Machine-learning estimates, not calculations

Ca on Hf's site next to Se on O's site in monoclinic HfO2 (P21/c) was studied in ML-predicted HSE06 (remark: shallow levels aren't counted), where its E$_c$ − ε(2−/0) equals 3.19 eV.
Within ML-HSE06, Be on Al's site next to interstitial Cu in alpha-Al2O3 (R-3c) (remark: shallow levels aren't counted) is found to have an E$_c$ − ε(0/1+) of 4.7 eV.